Y$_4$ZrP$_5$ [I4/mmm, tetragonal], (114) slab by ML-r2SCAN+rVV10 -> γ$_{surf}$ 1.02 J/m^2
Ca$_2$TiRu$_4$ [P6$_3$/mmc, hexagonal] by ML-PBEsol with spin–orbit coupling -> intrinsic resistivity at 300 K 49 uOhm cm
a-Ga$_{12}$Sb$_{13}$Se$_{75}$ by ML-r2SCAN+rVV10 (remark: a learned potential made the glass) -> Young modulus 19.1 GPa
HgAsP [P3m1, trigonal] by ML-r2SCAN+rVV10 -> predicted VBM–CBM gap 0.45 eV